Surrogate-model predictions

Formula	Symmetry	Case	Method	Remark	Result
monoclinic HfO2	-	Ti on Hf's site next to W on Hf's site	ML-HSE06	shallow levels aren't counted	-2/-3 ionization level above the VBM 5.55 eV
wurtzite AlN	-	complex of the N interstitial and substitutional As on the N site at nearest-neighbour separation	estimated HSE06	shallow levels aren't counted	ε(0/-1) − E_V 3 eV
monoclinic ZrO2	P21/c	interstitial Co next to interstitial H	ML-HSE06	shallow levels aren't counted	+2/0 ionization level above the VBM 3.68 eV
alpha-GaN	-	first-neighbour pair formed by an interstitial Cu atom and Y occupying one Ga site	estimated HSE06	shallow levels aren't counted	E(+1/-1) − E_VBM 3.07 eV